Machine-learning estimates, not calculations

* Si (silicon), Mg_Si–Fe_i center: ML-predicted HSE association energy (energy cost of separating the pair) for Mg_Si× + Fe_i• → (Mg_Si–Fe_i)• 1.26 eV
* orthorhombic Si2N2O (disilicon dinitride oxide) (Cmc21), Ti_Si–H_i center: ML-HSE association energy (energy cost of separating the pair) for E_F at the CBM -0.58 eV
* bixbyite indium oxide (Ia-3), carbon hopping between interstitial positions, charge state +4: estimated r²SCAN migration barrier 1.69 eV
* orthorhombic yttrium fluoride (Pnma), tantalum hopping between interstitial positions, charge state +1: ML-predicted r²SCAN migration barrier 1.33 eV
* WC-type tantalum nitride (P-6m2), tin–vacancy pair moving on the tantalum sublattice: surrogate r²SCAN migration barrier 3.6 eV
* InP (indium phosphide), Sc_In–Ti_In center: ML-estimated HSE (remark: shallow levels aren't counted) (+1/0) donor level above the valence band 1.04 eV
* cubic boron arsenide (F-43m), substitutional copper impurity at the boron site next to a substitutional potassium impurity at the boron site: estimated HSE association energy (energy cost of separating the pair) for Cu_B× + K_B× → (Cu_B–K_B)× 0.83 eV
* α-quartz silica, C_Si–P_O center: ML-HSE association energy (energy cost of separating the pair) for C_Si× + P_O× → (C_Si–P_O)× 2.15 eV
* anatase TiO2 (I41/amd), W on Ti's site next to a vacancy of O: estimated HSE association energy (energy cost of separating the pair) for Fermi level at the host's own trapped hole's level -0.29 eV
* h-boron nitride, Hf_B–Sc_B center: ML-predicted HSE (remark: shallow levels aren't counted) (+1/0) donor level above the valence band 3.69 eV
* 2H-WS2 (P63/mmc), C on W's site next to Mo on W's site: ML-predicted HSE association energy (energy cost of separating the pair) for C_W× + Mo_W× → (C_W–Mo_W)× -0.03 eV
* ZnO (zinc oxide), titanium hopping between interstitial positions, charge state +4: ML-predicted r²SCAN migration barrier 1.47 eV